Estimates for ideal, clean interfaces

Q: What does ML-r2SCAN+rVV10 give for R-3m LaSb5O12(10-14) on Cmc21 BaMgF4(010)?
A: The work of separation is 0.41 J/m².

Q: What does ML-r2SCAN+rVV10 give for β-W (100)/InTe (100)?
A: The work of separation is 2.33 J/m².

Q: What does ML-r2SCAN+rVV10 give for the interface between Rh (111) and VC (110) (rock salt structure) (remark: this method has passed no lab check, and failed one on pairs that react)?
A: The work of separation is 5.05 J/m².

Q: What does ML-r2SCAN+rVV10 give for ZrIr3 (100)/Cs (100)?
A: The work of separation is 1.61 J/m².

Task: estimate the ML-r2SCAN+rVV10 result for Ga (100)/Ta2N (0001).
Answer: work of separation 3.73 J/m²

Q: What does ML-r2SCAN+rVV10 give for Ti2O3 (0001)/Ti3AlC2 (0001)?
A: The work of separation is 3.32 J/m².

Task: estimate the ML-r2SCAN+rVV10 result for Mo (100)/ThGe (100).
Answer: work of separation 4.17 J/m²

Task: estimate the ML-r2SCAN+rVV10 result for CaTi2O4 (010)/In (101).
Answer: work of separation 1.37 J/m²